{"compound": "SrTiN2", "space_group": "R-3m", "system": "(21-34) surface, from the bulk band edges", "method": "ML-HSE06", "IP [eV]": 2.86}
{"compound": "CsORb(100) slab", "space_group": "I4/mmm, No. 139", "system": "from the bulk band edges", "method": "ML-HSE06", "IP [eV]": 2.24}
{"compound": "CaO3Te(10-1) slab", "space_group": "P21/m, No. 11", "system": "from the bulk band edges", "method": "ML-r2SCAN", "IP [eV]": 5.76}
{"compound": "HfN4Zr2(100) slab", "space_group": "Fd-3m, No. 227", "system": "from the bulk band edges", "method": "ML-HSE06", "IP [eV]": 4.97}
{"compound": "HgMg7O64Zn56(010) slab", "space_group": "Cm, No. 8", "system": "from the bulk band edges", "method": "ML-r2SCAN", "IP [eV]": 5.98}
{"compound": "O10Ra4Zr3(101) slab", "space_group": "I4/mmm, No. 139", "system": "from the bulk band edges", "method": "ML-r2SCAN", "IP [eV]": 4.43}
{"compound": "AuNaO2(100) slab", "space_group": "I-4m2, No. 119", "system": "from the bulk band edges", "method": "ML-r2SCAN", "IP [eV]": 5.81}
{"compound": "TcH3C2O2Cl2(110) slab", "space_group": "P-1, No. 2", "system": "from the bulk band edges", "method": "ML-HSE06", "IP [eV]": 7.01}
{"compound": "SrNi2(VO4)2", "space_group": "P-1", "system": "(01-1) surface, from the bulk band edges", "method": "ML-HSE06", "IP [eV]": 7.76}
{"compound": "MgV4S8", "space_group": "C2", "system": "(001) surface, from the bulk band edges", "method": "ML-HSE06", "IP [eV]": 5.37}
{"compound": "MoN2(311) slab", "space_group": "Fd-3m, No. 227", "system": "from the bulk band edges", "method": "ML-HSE06", "IP [eV]": 5.88}
{"compound": "CF7Ti(001) slab", "space_group": "Pm, No. 6", "system": "from the bulk band edges", "method": "ML-HSE06", "IP [eV]": 11.20}
{"compound": "P2SiZn(001) slab", "space_group": "P-4m2, No. 115", "system": "from the bulk band edges", "method": "ML-HSE06", "IP [eV]": 4.76}
{"compound": "O5SiSnZn(012) slab", "space_group": "P21/c, No. 14", "system": "from the bulk band edges", "method": "ML-HSE06", "IP [eV]": 8.92}
{"compound": "Hg3O6V2(100) slab", "space_group": "P21/c, No. 14", "system": "from the bulk band edges", "method": "ML-HSE06", "IP [eV]": 6.77}
{"compound": "Br3H12N2O12Sb(100) slab", "space_group": "P-1, No. 2", "system": "from the bulk band edges", "method": "ML-r2SCAN+rVV10", "IP [eV]": 7.04}
{"compound": "As4Ru(010) slab", "space_group": "P21/c, No. 14", "system": "from the bulk band edges", "method": "ML-r2SCAN", "IP [eV]": 5.14}
{"compound": "BaCaSnS4", "space_group": "P-1", "system": "(101) surface, from the bulk band edges", "method": "ML-r2SCAN+rVV10", "IP [eV]": 5.44}
{"compound": "BaO6Pa2(010) slab", "space_group": "Pbam, No. 55", "system": "from the bulk band edges", "method": "ML-r2SCAN", "IP [eV]": 4.91}
{"compound": "AgO12Th2V3(112) slab", "space_group": "I41/amd, No. 141", "system": "from the bulk band edges", "method": "ML-HSE06", "IP [eV]": 7.70}
{"compound": "NbO5V(100) slab", "space_group": "Pnma, No. 62", "system": "from the bulk band edges", "method": "ML-HSE06", "IP [eV]": 9.42}
{"compound": "Na2Li3AuO4", "space_group": "C2/m", "system": "(11-2) surface, from the bulk band edges", "method": "ML-r2SCAN", "IP [eV]": 4.65}
{"compound": "NaNi2CoO6", "space_group": "C2/m", "system": "(201) surface, from the bulk band edges", "method": "ML-r2SCAN+U", "IP [eV]": 6.39}
{"compound": "MgCrO4", "space_group": "R-3c", "system": "(0001) surface, from the bulk band edges", "method": "ML-r2SCAN", "IP [eV]": 9.02}